# Machine-learning estimates for real and hypothetical materials (not calculations)

Formula & Space group & Method & Formation energy [eV/atom] \\
\hline
Te₂S₄ & #2 & ML-r²SCAN+rVV10 & 0.07 \\